ML estimates for real and hypothetical materials

ML-r2SCAN+rVV10 run on tetragonal Ni5Cu2Sb (space group I4/mmm, tetragonal), (103)-oriented surface finished: surface energy = 2.09 J m-2
ML-r2SCAN+rVV10 with HSE06 band edges run on TiSi(001) on cubic C(111), coincidence cell 4 (remark: this method failed a lab check) finished: n-type Schottky barrier height = 4.14 eV